Calculated results with some random noise added

Calculations on Al on Si's site next to interstitial O in diamond cubic Si [Fd-3m] with approximate DFT-HSE06 yield a binding energy (positive if they attract) (Al_Si(-1) + O_i(0) → Al_Si–O_i(-1)) of -0.03 eV.